Surrogate-model predictions

When Ta2C(10-10) [P-3m1] covered by Co2MnSi(211) [Fm-3m] is calculated with ML-predicted r²SCAN+rVV10, the work of separation W_sep is 4.66 J/m².